Estimates for ideal, clean interfaces

Within ML-predicted r2SCAN+rVV10, a cubic Ba3SnO(100)/anti-ThCr2Si2-type Gd2BiO2(001) junction is found to have a work of separation of 1.79 J/m^2. Within ML-predicted r2SCAN+rVV10, a tetragonal NbAs(001)/hexagonal Tc(0001) junction is found to have a work of separation of 4.84 J/m^2. P63/mmc Ti3Al(0001) on P-3m1 Sc2C(10-10) was studied in ML-predicted r2SCAN+rVV10, where its work of separation equals 2.55 J/m^2. an orthorhombic CoGe2(110)/fcc Ag(111) junction was studied in ML-predicted r2SCAN+rVV10, where its work of separation equals 1.98 J/m^2. Within ML-predicted r2SCAN+rVV10, an orthorhombic Ni2Ge(001)/rhombohedral Ti5Al2C3(0001) junction is found to have a work of separation of 4.78 J/m^2. Within ML-predicted r2SCAN+rVV10, the Ta2Si(101)/NiAl(110) interface (remark: this method has passed no lab check, and failed one on pairs that react) is found to have a work of separation of 3.62 J/m^2. Within ML-predicted r2SCAN+rVV10, a pyrochlore Ca2Ta2O7(110)/monoclinic ScTaO4(110) junction is found to have a work of separation of 1.37 J/m^2. a hexagonal Ru2B3(10-12)/orthorhombic Mo2C(101) junction was studied in ML-predicted r2SCAN+rVV10, where its work of separation equals 4.75 J/m^2. Within ML-predicted r2SCAN+rVV10, a rhombohedral CaCN2(01-12)/rhombohedral LaAlO3(10-14) junction is found to have a work of separation of 1.07 J/m^2. Within ML-predicted r2SCAN+rVV10, a bcc Mo(111)/cubic Si(100) junction (remark: this method failed a lab check: work of separation) is found to have a work of separation of 4.13 J/m^2. the Ti2N(111)/Au(001) interface was studied in ML-predicted r2SCAN+rVV10 (remark: this method has passed no lab check, and failed one on pairs that react), where its work of separation equals 2.86 J/m^2. a fcc Al(111)/oP10-CrB4(100) junction was studied in ML-predicted r2SCAN+rVV10, where its work of separation equals 3.97 J/m^2. a tetragonal Ga2AsP(100) [zincblende (110)]/cubic InSb(100) junction was studied in ML-predicted r2SCAN+rVV10, where its work of separation equals 0.65 J/m^2. an orthorhombic Cu2SnTe3(010)/tetragonal Cu2CdSiTe4(103) junction was studied in ML-predicted r2SCAN+rVV10 (remark: this method failed a lab check: work of separation), where its work of separation equals 0.39 J/m^2. a hexagonal Ru(10-10)/tetragonal Zr3Te(110) junction was studied in ML-predicted r2SCAN+rVV10, where its work of separation equals 5.2 J/m^2. Within ML-predicted r2SCAN+rVV10, an orthorhombic IrGe(101)/hexagonal Co(0001) junction is found to have a work of separation of 3.76 J/m^2.